Surrogate-model predictions

At the ML-predicted r2SCAN+rVV10 level, I4/mmm Pt2Si(101) on R-3m PtCoO2(01-12) shows a work of separation of 1.8 J/m².